| Formula | Symmetry | Functional | Remark | Predicted band-gap energy [eV] |
|---|---|---|---|---|
| HoAlZn3B | #47 | ML-revTPSS | 4f levels left out | 0.0 |